Ti$_2$CCl$_2$/h-BN monolayer contact
functional: ML-r²SCAN+rVV10 with HSE06 band edges
remark: this method failed a lab check
electron barrier: 3.68 eV